crystal & symmetry & theory & shear modulus [GPa] \\
\hline
Pd4Tl3 & P-3m1 & ML-r2SCAN & 24 \\
Ca12Ti3ZnPd2Pt10 & Cmm2 & ML-r2SCAN & 31 \\
Ca$_4$Sc$_6$O$_{13}$ & I-43m, No. 217 & ML-r2SCAN & 44 \\
Zr$_3$Ni$_2$In$_3$ & Pmm2, No. 25 & ML-r2SCAN & 55 \\
AgGaSe$_2$ (silver gallium diselenide) & P-3m1, No. 164 & ML-r²SCAN+rVV10 & 14 \\
GaZrF$_7$ & Pnma, No. 62 & ML-r2SCAN & 53 \\
CsNiCl$_3$ (cesium nickel trichloride) & P6$_3$/mmc, No. 194 & ML-r²SCAN+U+rVV10 & 12 \\
Cs2Sr3Ti4O11(OH)2 & Fmm2 & ML-r²SCAN+rVV10 & 37 \\